1. Cu (001) bonded to YTaO4 (010): ML-r2SCAN+rVV10 (remark: this method failed a lab check) work of interfacial separation per unit area 0.72 J m⁻²
2. Rh (111) bonded to zinc blende-type SiC (110): ML-r2SCAN+rVV10 (remark: this method failed a lab check) work of interfacial separation per unit area 4.06 J m⁻²
3. La (001) bonded to Li-terminated LiAlO2 (101): ML-r2SCAN+rVV10 (remark: this method failed a lab check) work of interfacial separation per unit area 1.09 J m⁻²
4. Zr(0001) on V-ended V3Si(001) (A15 structure): ML-r2SCAN+rVV10 (remark: this method failed a lab check) work of interfacial separation per unit area 4.03 J m⁻²
5. Be(0001) on RuSi(110) (caesium chloride structure): ML-r2SCAN+rVV10 (remark: this method failed a lab check) work of interfacial separation per unit area 3.13 J m⁻²
6. Cd(0001) on LiGaO2(010) (β-NaFeO2 structure): ML-r2SCAN+rVV10 (remark: this method failed a lab check) work of interfacial separation per unit area 0.75 J m⁻²
7. La (001) bonded to W2C (101): ML-r2SCAN+rVV10 (remark: this method failed a lab check) work of interfacial separation per unit area 3.32 J m⁻²
8. Re (0001) bonded to Na2O (110): ML-r2SCAN+rVV10 (remark: this method failed a lab check) work of interfacial separation per unit area 1.34 J m⁻²
9. Y (0001) bonded to Bi2O3 (010): ML-r2SCAN+rVV10 (remark: this method failed a lab check) work of interfacial separation per unit area 3.98 J m⁻²
10. TiAl (101) bonded to YSi (111): ML-r2SCAN+rVV10 (remark: this method failed a lab check) work of interfacial separation per unit area 2.50 J m⁻²
11. Ni (111) bonded to Ti-terminated Ti5Si3 (10−11): ML-r2SCAN+rVV10 (remark: this method failed a lab check) work of interfacial separation per unit area 4.28 J m⁻²
12. NiAl (110) bonded to V2O5 (001): ML-r2SCAN+rVV10 (remark: this method failed a lab check) work of interfacial separation per unit area 1.41 J m⁻²
13. Pd (001) bonded to Ta2O5 (111): ML-r2SCAN+rVV10 (remark: this method failed a lab check) work of interfacial separation per unit area 1.13 J m⁻²
14. Mo (110) bonded to Mg2SiO4 (100): ML-r2SCAN+rVV10 (remark: this method failed a lab check) work of interfacial separation per unit area 1.10 J m⁻²
15. Ni (001) bonded to N-terminated Ta2N (0001): ML-r2SCAN+rVV10 (remark: this method failed a lab check) work of interfacial separation per unit area 3.11 J m⁻²
16. W (110) bonded to YVO4 (100): ML-r2SCAN+rVV10 (remark: this method failed a lab check) work of interfacial separation per unit area 1.44 J m⁻²